Surrogate-model predictions

Crystal	Functional	Work of separation [J m-2]
hexagonal Ru(0001) on top of CuAu-type NbIr(100)	ML-estimated r2SCAN+rVV10	4.83